Estimates from a network trained on simulations (not first-principles results):

SnRh2Ge (001) surface [No. 59] by ML-r2SCAN => E_surf 1.30 J/m^2
SrSi2S5 [I-42d] by ML-r2SCAN => high-frequency dielectric constant ε∞ (r2SCAN) 4.57
Co61Ta19Mo11Ti9 metallic glass by ML-r2SCAN (remark: a learned potential made the glass) => per-atom formation energy 0.05 eV per atom
AlGaAu [No. 166] by ML-r2SCAN => formation energy -0.33 eV per atom
Os(0001)/rutile-structured GeO2(101) stack by ML-r²SCAN+rVV10 with HSE06 band edges => electron Schottky barrier 1.03 eV
RuSnBa2O6 [No. 14] by ML-r2SCAN => conduction-band effective mass 5.3 m_0
BaS2 [No. 15], substitutional As on the S site by ML-HSE06 (remark: further charges may be stable) => trap level Et − Ev (-/0) 1.56 eV
VHoO4 (100) surface [No. 141] by an ML model of the study of adsorption in HSE06+D4 (starting from r²SCAN's structures) => HSE06+D4 adsorption energy of nitrogen 2.89 eV
Ag(100)/1L PtSe2 by ML-r²SCAN+rVV10 with HSE06 band edges (remark: this method failed a lab check) => electron Schottky barrier 0.75 eV
Mn4Zn2Ni4MgK [No. 99] by ML-r²SCAN+rVV10 => shear modulus 27.4 GPa
Ra3As2O8 [No. 12] by ML-HSE06 => static k value 13.5
Al3AuSc5 [No. 193] by ML-r2SCAN => estimated electronic band gap 0.00 eV
Np3YRb4S8 [No. 166], absolute temperature 300 K by ML-r²SCAN+rVV10 => kL (no isotope scattering) 3.3 W/mK
Lu [No. 191], Ge at infinite dilution by ML-r2SCAN => enthalpy of dissolution of the solute from its elemental form -1.26 eV
Ir(111) on Si3N4(10−10) (β-silicon nitride structure) by ML-r²SCAN+rVV10 with HSE06 band edges => electron Schottky barrier 3.98 eV
amorphous SiO2/HfO2 with an oxide layer of 50% Mg and 50% V, at 10.9×10¹⁴ cations/cm² by ML-r2SCAN (remark: a learned potential made the glass; this method failed a lab check; the HfO2 is largely crystalline) => threshold voltage shift -0.202 V
V3NaCl8 [No. 166] by ML-HSE06 => estimated electronic band gap 0.00 eV
FeZn2Ta (001) surface [No. 65] by ML-RPBE => ΔE_C (RPBE) 2.97 eV
W2La2N5H [No. 38] by ML-r2SCAN => formation energy -1.11 eV per atom
BiIn2Zr6Se2O [No. 139] by ML-r²SCAN+rVV10 => bulk modulus 96 GPa
PtSrF6 [No. 2] by ML-r2SCAN => valence-band hole effective mass 6.4 m_0
La5O10Se2Br3 [No. 12] by ML-HSE06 => estimated electronic band gap 5.09 eV
titanite-type AlCaSiO4F, substitutional N on the O site by ML-HSE06 (remark: further charges may be stable) => trap level Et − Ev (0/+) 1.49 eV
hexagonal WC(10-11)/orthorhombic SrBi2Ta2O9(100) stack by ML-r²SCAN+rVV10 with HSE06 band edges (remark: this method failed a lab check) => electron Schottky barrier 0.91 eV